Machine-learning estimates, not calculations

[ML-estimated HSE06] monoclinic HfO2 [P21/c], B occupying one Hf site with F at a site normally held by O as its nearest neighbour: binding energy (positive if they attract) (Fermi level at mid-gap) = 0.89 eV
[ML-predicted HSE06] zinc-blende GaP [F-43m], strontium atom occupying a gallium site next to tellurium on the phosphorus site: binding energy for E_F pinned at the valence band's top = 0.17 eV
[ML-predicted HSE06] cubic Y2O3 [Ia-3], interstitial H next to interstitial Li: binding energy (positive if they attract) (H_i(+1) + Li_i(+1) → H_i–Li_i(+2)) = -0.19 eV
[ML-predicted HSE06] cubic CeO2, C_Ce-N_O pair: binding energy of the pair in charge state +5 = 3.01 eV